CuB₂OF₅ (space group P1̄) by ML-r2SCAN+U -> conduction-band effective mass 0.88 m0
C₁₀H₂N₄O₈Pb₃ (space group C2/c) by ML-r2SCAN+rVV10 -> conduction-band effective mass 3.5 m0
MgZn₂Hg₃O₆ (space group R3̄m) by ML-HSE06 with spin-orbit coupling where it matters, over all directions -> conduction-band effective mass 0.40 m0
CsLiS (space group P4/nmm) by ML-r2SCAN+rVV10 -> conduction-band effective mass 0.44 m0
Rb₂NaTlCl₆ (space group P2₁/c) by ML-r2SCAN+rVV10 -> conduction-band effective mass 0.94 m0
Zn3BeO4 (space group Pmn21) by ML-r2SCAN meta-GGA -> conduction-band effective mass 0.31 m0
Ag₂BiIO₆ (space group R3̄) by ML-r2SCAN meta-GGA -> conduction-band effective mass 0.55 m0
Sr₂YBiSe₅ (space group Cmc2₁) by ML-r2SCAN meta-GGA -> conduction-band effective mass 0.42 m0
MgTiAs₂O₆ (space group P3m1) by ML-r2SCAN meta-GGA -> conduction-band effective mass 3.8 m0
Rb2NaInBr6 (space group Fm-3m) by ML-r2SCAN+rVV10 -> conduction-band effective mass 0.38 m0
RbCaH₂F₈ (space group Cc) by ML-r2SCAN meta-GGA -> conduction-band effective mass 18.4 m0
La₂ZrAlSe₇S₆ (space group C2/m) by ML-r2SCAN+rVV10 -> conduction-band effective mass 2.03 m0
C15H11BrO2Se (space group P-1) by ML-r2SCAN+rVV10 -> conduction-band effective mass 5.5 m0
Li13H14FNSi6 (space group P212121) by ML-r2SCAN+rVV10 -> conduction-band effective mass 0.98 m0
Cs4SnGeSe6 (space group P1) by ML-r2SCAN+rVV10 -> conduction-band effective mass 1.94 m0
HgCd₂S₃ (space group Cc) by ML-r2SCAN+rVV10 -> conduction-band effective mass 0.115 m0
yttrium tantalate (space group P2/c) by ML-r2SCAN+U -> conduction-band effective mass 1.92 m0
Ag₂TaPO₆ (space group P4/mmm) by ML-r2SCAN meta-GGA -> conduction-band effective mass 0.39 m0
Cs2SrNp2O7 (space group I4/mmm) by ML-r2SCAN meta-GGA -> conduction-band effective mass 4.7 m0
C₁₁H₁₈INO (space group P1̄) by ML-r2SCAN+rVV10 -> conduction-band effective mass 6.4 m0
ZnCrRhSeS3 (space group P1) by ML-r2SCAN meta-GGA -> conduction-band effective mass 1.05 m0
Ra₂P₂S₆ (space group R3̄) by ML-r2SCAN+rVV10 -> conduction-band effective mass 0.77 m0
Cs₂SrBr₃Cl (space group Immm) by ML-r2SCAN+rVV10 -> conduction-band effective mass 0.40 m0
TlThTe₂Br (space group P2₁/m) by ML-r2SCAN+rVV10 -> conduction-band effective mass 1.10 m0